Surrogate-model predictions

| formula | functional | separation work [J/m²] |
|---|---|---|
| film of TaN (11$\bar{2}$0) (P$\bar{6}$m2) on cubic ThRh$_3$ (100) | ML-predicted r2SCAN+rVV10 | 4.27 |
| film of cubic HfC (100) on monoclinic Ni$_3$Sn$_4$ (001) | ML-predicted r2SCAN+rVV10 | 1.63 |